Machine-learning estimates, not calculations

| crystal | space group | case | method | remark | result |
|---|---|---|---|---|---|
| theta-Al$_{2}$O$_{3}$ | - | $\mathrm{Se_{O}}$-$\mathrm{Ga_{Al}}$ pair | estimated HSE06 hybrid DFT | - | association energy (p-type limit, E$_{F}$ = E$_{v}$, positive = bound) 0.16 eV |
| o-HfO$_{2}$ | Pca2$_{1}$ | $\mathrm{O_{i}}$-$\mathrm{Co_{i}}$ pair | estimated HSE06 hybrid DFT | - | association energy ($\mathrm{Co_{i}}$[+] + $\mathrm{O_{i}}$[0] → ($\mathrm{Co_{i}}$-$\mathrm{O_{i}}$)[+], positive = bound) 1.23 eV |
| 4H-SiC | P63mc | Pd on Si's site next to a vacancy of Si | ML-estimated HSE06 hybrid DFT | shallow levels aren't counted | E(4−/3−) - E$_{VBM}$ 3.1 eV |